Values estimated by a neural network for possibly hypothetical materials (not first-principles results)

ML-DFT-r2SCAN predicts that the (103) surface plane of Nd2O2Te (I4/mmm, tetragonal) (remark: 4f levels left out) has a VBM depth below vacuum of 3.82 eV.
ML-DFT-r2SCAN predicts that RbSbS3 (Cmc21) has an electronic part of the relative permittivity at the r²SCAN level of 5.67.
ML-DFT-r2SCAN predicts that intermetallic PaRu2Al (Fm-3m, cubic) has a formation energy from the elements of -0.57 eV atom⁻¹.
ML-r²SCAN+rVV10 gives the (221) surface plane of Cs2(N3)Br (P4/mbm, tetragonal) a surface formation energy of 0.26 J/m².
ML-r²SCAN+rVV10 with HSE06 band edges gives a CoGa(110)/silver(III) oxide (010) Schottky contact (remark: this method failed a lab check) a barrier height Φ_Bn of 0.32 eV.
ML-DFT-r2SCAN gives BaZrAg2 (P4/mmm) an ω_p of 3.58 eV.
ML-r²SCAN+U predicts that VSnH6 (R-3) has a hole mass of 3.7 m0.
ML-DFT-r2SCAN gives Mn2Pt5Al (Cmmm) a rigidity modulus of 89 GPa.
ML-HSE06 on a learned potential's paths gives migration of the lanthanum vacancy in lanthanum cobalt oxide (La3CoO7) (Cmcm, orthorhombic) (ion charge: 3, path: the easiest) a migration barrier E_m of 1.40 eV.
ML-r²SCAN+rVV10 predicts that non-crystalline Te44Si21Se18Ge17 (remark: a learned potential made the glass) has a gravimetric density of 4.43 g/cm3.
ML-r²SCAN+rVV10 gives titanium carbide (100) with a NbAu2(10-10) overlayer (remark: this method failed a lab check) a separation work of 3.64 J/m².
ML-DFT-r2SCAN gives Zr12InIrC4N4 (P42/nnm, tetragonal) an estimated VBM–CBM gap of 0.00 eV.